Calculated results with some random noise added

Task: estimate the approximate HSE06 result for La on Hf's site next to Y on Hf's site in monoclinic HfO2 [P21/c] (remark: the host may rearrange around La_Hf–Y_Hf(+1); a lower state of La_Hf–Y_Hf(+1) may be missing; the host may rearrange around La_Hf(+1)).
Answer: complex binding energy (energy released on pairing) for (La_Hf-Y_Hf)^+ formed from La_Hf^+ + Y_Hf^0 0.73 eV